Machine-learning estimates for materials that may not exist

When Mg3BeSe4 (space group P-43m, no. 215) is calculated with ML-r²SCAN+rVV10 and r²SCAN, the polaronic hole mass is 1.76 m0.
We ran ML-DFT-r2SCAN on ordered Zn0.5Cd0.5S (space group Cm, no. 8) and found that its polaronic hole mass is 0.87 m0.
We ran ML-DFT-r2SCAN on CaSc2O4 (space group P-1, no. 2) and found that its polaronic hole mass is 6.2 m0.
When Al2PAs (space group P-4m2) is calculated with ML-r²SCAN+rVV10 and r²SCAN, the polaronic hole mass is 0.53 m0.
When Na2WO3 (space group P21/c, no. 14) is calculated with ML-DFT-r2SCAN, the polaronic hole mass is 3.43 m0.
When YHfO2N (space group I212121, no. 24) is calculated with ML-DFT-r2SCAN, the polaronic hole mass is 3.44 m0.
When Bi2Si2O7 (space group C2/m, no. 12) is calculated with ML-DFT-r2SCAN, the polaronic hole mass is 2.56 m0.
When RhSiSe3 (space group R-3, no. 148) is calculated with ML-DFT-r2SCAN, the polaronic hole mass is 1.95 m0.